Ca2Mg2Ge2O7 in No. 139
functional: ML-r2SCANh
optical dielectric constant: 3.5

Ca2As2O7·2H2O in No. 2
functional: ML-hybrid DFT (HSE06)
optical dielectric constant: 2.7